Crystal; Space group; System; Functional; ΔE_f [eV]
Y2Hf2N3; R-3m; neutral Hf vacancy (VHf), Hf-rich; ML-r2SCAN meta-GGA; 3.38